Estimates, from a fitted model

compound | ML-estimated Debye temperature [kelvin]
Im-3 VSb3 240
Cd1.3Bi0.7Sc 220
Pr0.64Y0.36 170
V0.87Zr0.1901Co0.0039Al0.936 560
Nb0.79Ti0.21FeSb 380
CGa2Si4Sr3 360
LaCu 170
BaLiAgBeP2 350
P6/mmm LaNi3Be2 420
Au0.93Sn2Zn0.07 150
KOsAl 200
LaFeTeP 270
HoInWO6 400
Eu3MgGa12 260
Bi3S 140
SrPtAs0.92In0.08 230
BaAgAsO4 270
Ba0.7Sr0.3Pb3 130
I41/amd DyAsS4 260
P2_1/m SmAl2Ru 310
LaCdCu4 260
LaAg0.4Se0.8S1.2 250
SrMn0.83Pt0.17O3 450
Co6NiGe6 430
NaAl0.98Sn0.02Ge 280
Cu0.03As1.746P0.194Te2.94 180
Cmcm Ru3Si 430
NbCu2Sn 240
Sc18Co4S21 440
Cu4GaSn 320
Cr0.56C0.44Au4 160
Ba0.62Sr0.38Sn3 180